Formula  Space group  Functional  Elastic shear modulus [GPa]
LaBaS2  R-3m, no. 166  ML-r2SCAN+rVV10  35.8